Surrogate-model predictions

With ML-r2SCAN, we obtain for Al migration by the interstitial mechanism in Si2N2O (space group Cmc21) (orthorhombic, charge -1) a migration barrier of 1.71 eV. With ML-estimated HSE06, we obtain for a vacancy of O next to interstitial K in α-quartz SiO2 (remark: shallow levels aren't counted) a location of ε(+1/0) above the valence band edge of 6.05 eV. With surrogate HSE06, we obtain for one S atom in place of a host O atom directly beside Fe on the Be sublattice in wurtzite BeO a binding energy for E_F pinned at mid-gap of 0.65 eV. Calculations on interstitially diffusing C [+4] in InP (zinc-blende) with estimated HSE06 yield a migration barrier of 1.81 eV. Calculations on the Te-on-Ge substitution in the first coordination shell of a single Cl atom replacing Ge in diamond-cubic Ge (space group Fd-3m) with ML-estimated HSE06 yield a binding energy when E_F lies at mid-gap of 1.41 eV. Calculations on the Sr_Zn-V_Se pair in zinc-blende ZnSe with ML-HSE06 yield an association energy for Sr_Zn(0) + v_Se(+2) → Sr_Zn–v_Se(+2) of 0.66 eV. Calculations on a complex of Zr in place of one Hf atom and a Ni interstitial in polar orthorhombic HfO2 with estimated HSE06 yield a neutral-state association energy of 0.12 eV. With surrogate HSE06, we obtain for the Lu_Hf-Ti_Hf complex in HfZrO4 (space group Pc) (an ordered alloy) (remark: shallow levels aren't counted) a +1/0 thermodynamic level below the CBM of 4.98 eV.